Rough figures, taken from calculations and perturbed at random.

At the approximate HSE06 level, the metastable transition level below conduction band (+5/+4) for C on the O site next to Nb on the Zr site (C_{O}–Nb_{Zr}) in monoclinic zirconium dioxide (remark: the host may rearrange around C_O–Nb_Zr(+5); C_O–Nb_Zr(+5) may not be converged) is about 2.7 eV.
The approximate r2SCAN+rVV10 prediction for the unrelaxed work of separation of monolayer phosphorene contacted by Td-MoTe2 is 0.57 J/m².
System: interstitial As in the amorphous film of an a-Ti0.50Si0.50/Si contact (site 3, 1 Ti and 6 Si neighbors, wide sample 2); functional: approximate r2SCAN (VASP, relaxed); shift of the electron barrier: -0.10 eV.
The hole barrier from the lower sheet into the upper for the 2D heterostructure MoSeS/ZrSeS (remark: this method failed a lab check: barrier for holes), according to approximate r2SCAN+rVV10 with HSE06 band edges, is about 0.03 eV.
The approximate HSE06 number for the migration barrier (along [1 0 1]) of Ta_{i} diffusion in ZrO2 (zirconium dioxide) (P2_1/c, monoclinic, 5+ charge state) (remark: The lowest form's or the saddle's largest moves, in the smaller cell and then in HSE06, add up to over 0.8 Å, so HSE06's value is less sure) is about 1.87 eV.
With the approximate HSE06 functional, the binding energy (positive if they attract) (between neutral defects) for N on the O site next to an Al vacancy (N_{O}–V_{Al}) in theta-aluminum oxide (C2/m) (remark: N_O–v_Al can rearrange into a lower defect) works out to 3.5 eV.
For reference, the approximate r2SCAN transition level above valence band (+3/+2) for Al on the Ga site next to interstitial N (Al_{Ga}–N_{i}) in alpha-gallium nitride is -0.93 eV.
For a system consisting of Sc on Zr's site next to Ta on Zr's site in monoclinic ZrO2 (P21/c), the approximate HSE06 binding energy (positive if they attract) (between neutral defects) is about 3.97 eV.
The predicted conduction offset (film less substrate) for SiO2(100) (I-42d) on an InS(010) substrate, using approximate r2SCAN+rVV10 with HSE06 band edges, is about 2.7 eV.
For the migration barrier (in all three dimensions) of S_{i} diffusion in ordered Si0.5Ge0.5 (F-43m, ordered zinc-blende, neutral charge state) (remark: The program warned of excitonic_instability at the lowest form or on the highest hop, so an electronic state may not be the lowest; At the highest saddle the closed shell isn't the lowest electronic state), approximate r2SCAN yields 1.0 eV.
At the approximate HSE06 level, the binding energy (positive if they attract) (Ta_Zr(0) + v_O(-1) → Ta_Zr–v_O(-1)) for Ta on the Zr site next to an O vacancy (Ta_{Zr}–V_{O}) in m-zirconium dioxide is 0.13 eV.
Density functional theory with approximate r2SCAN puts the metastable transition level above valence band (-1/-2) for Zn on the Al site next to interstitial H (Zn_{Al}–H_{i}) in 2H-aluminum nitride at 2.50 eV.
Entry for the 2D heterostructure InSe/PtTeS (remark: this method failed a lab check: barrier for holes): approximate r2SCAN+rVV10 with HSE06 band edges hole barrier from the lower sheet into the upper = 0.09 eV.
Density functional theory with approximate HSE06 puts the segregation energy (from the interior of Si) for tellurium occupying Ge or Si lattice sites at the interface of Si0.5Ge0.5 on (001)-oriented silicon (1.69×10¹⁴/cm²) (remark: the alloy is an ordered stand-in) at about -0.07 eV.
Within the approximate r2SCAN with HSE06 band edges approximation, the electron barrier for the MgPd–α-Ga2O3(0001) interface (remark: this method failed its lab check) takes the value about 0.1 eV.
